Machine-learning estimates, not calculations

Crystal  Space group  Case  Theory  Result
monoclinic HfO2  P21/c  In on Hf's site next to interstitial Ni  estimated HSE06  Eb ((In_{Hf}-Ni_{i})^{3-} from In_{Hf}^{-} + Ni_{i}^{2-}, isolated defects minus complex) 0.28 eV
3C-SiC  F-43m  La on Si's site next to O on C's site  ML-estimated HSE06  Eb (neutral pair from neutral constituents, isolated defects minus complex) 3.91 eV